Within ML-r2SCAN+rVV10, the CaTiO$_3$ (100)–Bi (0001) interface (remark: this method failed a lab check) is found to have an interfacial work of separation of 0.35 J/m².
Nb(110) on Zr-ended CaZrO3(010) (orthorhombic perovskite structure) was studied in ML-r2SCAN+rVV10 (remark: this method failed a lab check), where its interfacial work of separation equals 1.97 J/m².